Estimated by a model fitted to DFT

Within ML-estimated r2SCAN+rVV10, Sr(111)/Nb2O5(100) (remark: this method failed a lab check: a work of adhesion's change between two substrates) is found to have an interfacial work of separation of 1.99 J m⁻².

Within ML-estimated r2SCAN+rVV10, Ti8C5(01-12) on top of Fe(110) is found to have an interfacial work of separation of 3.75 J m⁻².

Within ML-estimated r2SCAN+rVV10, Sn(100)/Si-ended La2SiO5(010) (remark: this method failed a lab check: a work of adhesion's change between two substrates) is found to have an interfacial work of separation of 0.47 J m⁻².

Sb2Te(0001) on top of Mo2N(101) was studied in ML-estimated r2SCAN+rVV10, where its interfacial work of separation equals 2.78 J m⁻².

Ir3Si4(100) on top of LaSeF(10-10) was studied in ML-estimated r2SCAN+rVV10 (remark: this method failed a lab check: work of separation), where its interfacial work of separation equals 0.82 J m⁻².

Within ML-estimated r2SCAN+rVV10, hexagonal NbN(10-10) on top of Sr2TiO4(001) (remark: this method failed a lab check: work of separation) is found to have an interfacial work of separation of 0.73 J m⁻².

Pd(001)/B-ended TaB2(0001) was studied in ML-estimated r2SCAN+rVV10 (remark: this method has passed no lab check, and failed one on pairs that react), where its interfacial work of separation equals 4.03 J m⁻².

Within ML-estimated r2SCAN+rVV10, PtSn(10-11) on top of RhTe(10-11) is found to have an interfacial work of separation of 2.71 J m⁻².

Within ML-estimated r2SCAN+rVV10, Ni3Sn4(100) on top of CuGaS2(101) (remark: this method failed a lab check: work of separation) is found to have an interfacial work of separation of 1.48 J m⁻².

PbS(100) on top of SiC(110) (F-43m) was studied in ML-estimated r2SCAN+rVV10, where its interfacial work of separation equals 1.11 J m⁻².

Zr2Se(010) on top of PdHg(110) was studied in ML-estimated r2SCAN+rVV10, where its interfacial work of separation equals 2.53 J m⁻².

PrMg(100) on top of SbI3(0001) was studied in ML-estimated r2SCAN+rVV10 (remark: this method failed a lab check: work of separation), where its interfacial work of separation equals 1.85 J m⁻².

Within ML-estimated r2SCAN+rVV10, Al3Sc(111)/YSi(111) (remark: this method has passed no lab check, and failed one on pairs that react) is found to have an interfacial work of separation of 1.99 J m⁻².

P63/mmc Pt2B(0001) on Pm-3m ZrIr3(111) was studied in ML-estimated r2SCAN+rVV10, where its interfacial work of separation equals 4.17 J m⁻².

CuTe(001) on top of IrSi(011) was studied in ML-estimated r2SCAN+rVV10, where its interfacial work of separation equals 0.66 J m⁻².

ThN(100) on top of Mg(10-10) was studied in ML-estimated r2SCAN+rVV10, where its interfacial work of separation equals 1.32 J m⁻².

Within ML-estimated r2SCAN+rVV10, LaRh2(100) on top of KLaO2(10-14) (remark: this method failed a lab check: work of separation) is found to have an interfacial work of separation of 1.38 J m⁻².

P63/mmc NiSb(0001) on Fm-3m TbN(100) was studied in ML-estimated r2SCAN+rVV10 (remark: this method failed a lab check: work of separation), where its interfacial work of separation equals 2.26 J m⁻².

Within ML-estimated r2SCAN+rVV10, Ti3Ge(110) on top of YRh2(100) is found to have an interfacial work of separation of 3.69 J m⁻².

Within ML-estimated r2SCAN+rVV10, VRh3(100) on top of Ra(110) is found to have an interfacial work of separation of 2.24 J m⁻².

Within ML-estimated r2SCAN+rVV10, BaAg5(0001) on top of Zr3Al3C5(0001) is found to have an interfacial work of separation of 2.13 J m⁻².

Within ML-estimated r2SCAN+rVV10, Al(100) on top of TiRe(111) is found to have an interfacial work of separation of 4.87 J m⁻².

Ca3BiN(110) on top of Ca3SnO(110) was studied in ML-estimated r2SCAN+rVV10, where its interfacial work of separation equals 2.24 J m⁻².

Within ML-estimated r2SCAN+rVV10, Pt3Si(110) on top of trigonal SiO2(10-10) (remark: this method failed a lab check: work of separation) is found to have an interfacial work of separation of 2.6 J m⁻².

R-3m UO2F2(0001) on P-3m1 HfS2(0001) was studied in ML-estimated r2SCAN+rVV10, where its interfacial work of separation equals 0.18 J m⁻².

Within ML-estimated r2SCAN+rVV10, TaAs(101) on top of Ti6Ge5(011) is found to have an interfacial work of separation of 2.96 J m⁻².

P4/mmm TiAl(110) on I4mm Pb2ZrTiO6(100) [perovskite (110)] was studied in ML-estimated r2SCAN+rVV10 (remark: this method failed a lab check: work of separation), where its interfacial work of separation equals 2.5 J m⁻².

Within ML-estimated r2SCAN+rVV10, TiTc(110) on top of PdAs2(100) is found to have an interfacial work of separation of 3.38 J m⁻².

Within ML-estimated r2SCAN+rVV10, Ta2C(10-10) on top of Gd2BiO2(103) is found to have an interfacial work of separation of 2.93 J m⁻².

R-3 ZnTiO3(0001) on Fm-3m SrO(100) was studied in ML-estimated r2SCAN+rVV10, where its interfacial work of separation equals 1.25 J m⁻².

Within ML-estimated r2SCAN+rVV10, Hf2Te(001) on top of Sb(0001) is found to have an interfacial work of separation of 0.58 J m⁻².

Within ML-estimated r2SCAN+rVV10, P4/mmm TiAlN2(001) [rock salt (100)] on F-43m LiZnN(110) (remark: this method failed a lab check: work of separation) is found to have an interfacial work of separation of 1.93 J m⁻².